Estimated by a model fitted to DFT

At the ML-predicted r2SCAN+rVV10 level, a film of ZrSi₂(010) on Nb₃Te(100) shows a work of separation of 4.38 J/m^2.
At the ML-predicted r2SCAN+rVV10 level, a film of ScRh₃(110) on V(110) shows a work of separation of 5.36 J/m^2.
According to ML-predicted r2SCAN+rVV10, a film of PdCoO₂(0001) on NdHg(100) has a work of separation of 5.14 J/m^2.
According to ML-predicted r2SCAN+rVV10, P63/mmc MgMoN2(0001) on Cm ScAl3N4(010) [wurtzite (11-20)] has a work of separation of 2.27 J/m^2.
According to ML-predicted r2SCAN+rVV10, a film of Pt₂Te₃(0001) on YNi₂(110) has a work of separation of 2 J/m^2.
At the ML-predicted r2SCAN+rVV10 level, a film of HfMo₂(100) on YSi(001) shows a work of separation of 3.35 J/m^2.
At the ML-predicted r2SCAN+rVV10 level, P4/mbm Nb3Si2(110) on P6/mmm HfB2(0001) shows a work of separation of 4.7 J/m^2.
According to ML-predicted r2SCAN+rVV10, C2/m Hf2Te(001) on Amm2 SrNb6O16(010) (remark: this method failed a lab check: work of separation) has a work of separation of 1.94 J/m^2.
At the ML-predicted r2SCAN+rVV10 level, a film of Nb₂Se₃(101̄) on CoB(110) shows a work of separation of 1.59 J/m^2.
At the ML-predicted r2SCAN+rVV10 level, a film of Sb₂Te(0001) on CoSi₂(110) shows a work of separation of 1.26 J/m^2.
According to ML-predicted r2SCAN+rVV10, a film of V₃S(101) on rhombohedral Al₂O₃(011̄2) (remark: this method failed a lab check: work of separation) has a work of separation of 1.96 J/m^2.
According to ML-predicted r2SCAN+rVV10, Cmc21 Ca3Ti2O7(110) on Pmc21 InGaN2(010) [wurtzite (10-10)] has a work of separation of 1.42 J/m^2.